Estimates, from a fitted model

Table. ML-estimated bandgap [eV].
Cs1 Cu1 Er2 Se4: 1.65
La4 O3 Te4: 1.24
K3Dy0.06B5.94ClO10: 6.83
As1 Ba1: 0.71
BiI0.26Br0.74: 0.20
Bi1.2B0.8N4O13: 3.72
Ag1 Br5 Ca2 I1 Na1: 4.38
Ge2 P2 Sr1: 1.17